A fitted model's guesses for known or invented materials:

With ML-r2SCAN, we obtain for amorphous Ta71Al12La12Si5 oxide (remark: a learned potential made the glass) a static k value of 17.
With ML-r2SCAN, we obtain for a-Al13Ti10.4Hf8.6Mg5.2O62.8 (remark: a learned potential made the glass) a static k value of 16.